Learned estimates of DFT results for possibly hypothetical materials (not simulated directly).

Task: estimate the ML-r²SCAN result for BaHfSi3O9 (P-6c2).
Answer: CBM effective mass 0.57 m0